Properties predicted by machine learning for known or invented materials (not simulated directly).

ML-r²SCAN with HSE06 band edges gives a PtSn<sub>2</sub>/N-terminated diamond(100) Schottky junction (remark: this method failed a lab check) an n-type Schottky barrier of 3.3 eV. ML-r²SCAN predicts that YRuCuGe<sub>2</sub> in #119 has a formation energy from the elements of -0.6 eV/atom. ML-r²SCAN gives Y2VO4(PO4) in I-4m2 a static dielectric constant κ of 10. ML-PBEsol gives Ho<sub>3</sub>Sc<sub>2</sub>S<sub>6</sub> in #12 a formation energy from the elements of -2.1 eV/atom.